a-N-Hf-B (18 at.% Hf and 7 at.% B, balance N) was studied in ML-DFT-r2SCAN (remark: a learned potential made the glass), where its mass density ρ_m equals 6.88 g/cm3.

Within ML-r2SCAN+rVV10, amorphous Hf20In9S71 (remark: a learned potential made the glass) is found to have a mass density ρ_m of 5.26 g/cm3.

Within ML-r2SCAN+rVV10, amorphous titanium niobium tantalum oxide (Ti0.64Nb0.21Ta0.15O2.18) (remark: a learned potential made the glass) is found to have a mass density ρ_m of 4.78 g/cm3.

a-SiTeMgZrON (13.9 at.% Si, 10.5 at.% Te, 8.3 at.% Mg, 4.9 at.% Zr, 53.7 at.% O and 8.7 at.% N) was studied in ML-r2SCAN+rVV10 (remark: a learned potential made the glass), where its mass density ρ_m equals 4.06 g/cm3.

Within ML-r2SCAN+rVV10, amorphous Hf81Si19 oxynitride with 48% N (remark: a learned potential made the glass) is found to have a mass density ρ_m of 8.87 g/cm3.

amorphous Ge11In21Se68 was studied in ML-r2SCAN+rVV10 (remark: a learned potential made the glass), where its mass density ρ_m equals 4.93 g/cm3.

Within ML-r2SCAN+rVV10, amorphous hafnium phosphorus titanium lanthanum oxide (Hf0.33P0.3Ti0.28La0.09O2.105) (remark: a learned potential made the glass) is found to have a mass density ρ_m of 5.29 g/cm3.

Within ML-r2SCAN+rVV10, amorphous In54Sn28Zn14Ga4 oxide (remark: a learned potential made the glass) is found to have a mass density ρ_m of 6.63 g/cm3.

Within ML-r2SCAN+rVV10, amorphous calcium zirconium oxide (Ca0.72Zr0.28O1.28) (remark: a learned potential made the glass) is found to have a mass density ρ_m of 3.65 g/cm3.

amorphous tantalum aluminum oxide (Ta0.67Al0.33O2.17) was studied in ML-r2SCAN+rVV10 (remark: a learned potential made the glass), where its mass density ρ_m equals 6.49 g/cm3.

Zr-Y-Nb amorphous alloy (19 at.% Y and 17 at.% Nb, balance Zr) was studied in ML-DFT-r2SCAN (remark: a learned potential made the glass), where its mass density ρ_m equals 6.30 g/cm3.

amorphous magnesium germanium oxide (Mg0.69Ge0.31O1.31) was studied in ML-r2SCAN+rVV10 (remark: a learned potential made the glass), where its mass density ρ_m equals 3.71 g/cm3.

Within ML-DFT-r2SCAN, amorphous Zr62Fe38 (remark: a learned potential made the glass) is found to have a mass density ρ_m of 6.92 g/cm3.

amorphous Nb63Ti30Ta7 oxide was studied in ML-r2SCAN+rVV10 (remark: a learned potential made the glass), where its mass density ρ_m equals 4.45 g/cm3.

Within ML-r2SCAN+rVV10, a-Te-Si-As-Ge (22 at.% Si, 13 at.% As and 3 at.% Ge, balance Te) (remark: a learned potential made the glass) is found to have a mass density ρ_m of 4.70 g/cm3.

a-AlScON (38.1 at.% Al, 2.9 at.% Sc, 54.3 at.% O and 4.7 at.% N) was studied in ML-r2SCAN+rVV10 (remark: a learned potential made the glass), where its mass density ρ_m equals 3.20 g/cm3.

amorphous Bi53Te32Nb15 oxide was studied in ML-r2SCAN+rVV10 (remark: a learned potential made the glass), where its mass density ρ_m equals 7.01 g/cm3.

Within ML-r2SCAN+rVV10, a-Zr-W-O (cation ratio Zr:W = 79:21) (remark: a learned potential made the glass) is found to have a mass density ρ_m of 5.78 g/cm3.

Within ML-r2SCAN+rVV10, amorphous titanium niobium tantalum oxide (Ti0.71Nb0.15Ta0.14O2.145) (remark: a learned potential made the glass) is found to have a mass density ρ_m of 4.72 g/cm3.

Within ML-r2SCAN+rVV10, Hf-Sn-Zn-Si-O glass (cation ratio Hf:Sn:Zn:Si = 44:35:13:8) (remark: a learned potential made the glass) is found to have a mass density ρ_m of 7.46 g/cm3.

amorphous zirconium silicon lanthanum oxide (Zr0.64Si0.26La0.1O1.95) was studied in ML-r2SCAN+rVV10 (remark: a learned potential made the glass), where its mass density ρ_m equals 4.80 g/cm3.

amorphous aluminum silicon sodium oxide (Al0.59Si0.21Na0.2O1.405) was studied in ML-r2SCAN+rVV10 (remark: a learned potential made the glass), where its mass density ρ_m equals 2.67 g/cm3.

amorphous Sb7Ge15Se71S7 was studied in ML-r2SCAN+rVV10 (remark: a learned potential made the glass), where its mass density ρ_m equals 4.22 g/cm3.

amorphous silicon niobium boron oxide (Si0.58Nb0.32B0.1O2.11) was studied in ML-r2SCAN+rVV10 (remark: a learned potential made the glass), where its mass density ρ_m equals 2.84 g/cm3.